At the ML-r²SCAN level, monoclinic Y2Mg2RuIr4Mn3 in Pm shows an energy by which FM order is favored over the best competing order of -121 meV per magnetic atom.
At the ML-r²SCAN level, trigonal HfV6CuSnMo2 in P3m1 shows an elastic stiffness C33 of 272 GPa.